{"compound": "HoCo4Sn6", "space_group": "I-42m", "system": "(112) surface", "method": "ML-r²SCAN+rVV10", "surface energy [J/m2]": 1.3}
{"compound": "Hf-Au-Ni compound Hf2AuNi6", "space_group": "C2/m", "system": "(1 0 0)-oriented surface", "method": "ML-r²SCAN", "surface energy [J/m2]": 2.1}
{"compound": "Mg-Bi compound Mg8Bi7", "space_group": "P-3m1", "system": "(0001)-oriented surface", "method": "ML-r²SCAN+rVV10", "surface energy [J/m2]": 0.4}
{"compound": "Mg3Ta5Be", "space_group": "P-42m", "system": "(201) surface", "method": "ML-r²SCAN", "surface energy [J/m2]": 1.7}
{"compound": "RbGeON", "space_group": "Pca21", "system": "(120) surface", "method": "ML-r²SCAN", "surface energy [J/m2]": 0.7}
{"compound": "Y8NbV7O32 (yttrium niobium vanadium oxide)", "space_group": "P1", "system": "(1 0 0)-oriented surface", "method": "ML-r²SCAN", "surface energy [J/m2]": 0.8}
{"compound": "NaSr2I5 (sodium strontium iodide)", "space_group": "I-4", "system": "(1 0 1)-oriented surface", "method": "ML-r²SCAN", "surface energy [J/m2]": 0.2}
{"compound": "CaP7", "space_group": "P21/c", "system": "(10-2) surface", "method": "ML-r²SCAN+rVV10", "surface energy [J/m2]": 0.7}
{"compound": "Na2NiH5 (sodium nickel hydride)", "space_group": "P4/mmm", "system": "(0 0 1)-oriented surface", "method": "ML-r²SCAN", "surface energy [J/m2]": 0.4}
{"compound": "Cs2RbAl3F12 (cesium rubidium aluminum fluoride)", "space_group": "R-3m", "system": "(0001)-oriented surface", "method": "ML-r²SCAN", "surface energy [J/m2]": 0.3}
{"compound": "CaZnAl4O8 (calcium zinc aluminum oxide)", "space_group": "F-43m", "system": "(1 0 0)-oriented surface", "method": "ML-r²SCAN", "surface energy [J/m2]": 1.2}
{"compound": "Ga2Se5 (gallium selenide)", "space_group": "Cc", "system": "(0 0 1)-oriented surface", "method": "ML-r²SCAN+rVV10", "surface energy [J/m2]": 0.2}
{"compound": "Cu-Ga-Ir compound Cu15Ga4Ir", "space_group": "P4/mmm", "system": "(1 1 3)-oriented surface", "method": "ML-r²SCAN", "surface energy [J/m2]": 1.5}
{"compound": "ZrV2B4 (zirconium vanadium boride)", "space_group": "Immm", "system": "(1 1 2)-oriented surface", "method": "ML-r²SCAN", "surface energy [J/m2]": 3.1}
{"compound": "Zn-Al compound Zn2Al7", "space_group": "P-31m", "system": "(0001)-oriented surface", "method": "ML-GGA-PBEsol", "surface energy [J/m2]": 0.8}
{"compound": "W-Pt compound WPt", "space_group": "Pnma", "system": "(1 0 0)-oriented surface", "method": "ML-r²SCAN", "surface energy [J/m2]": 2.7}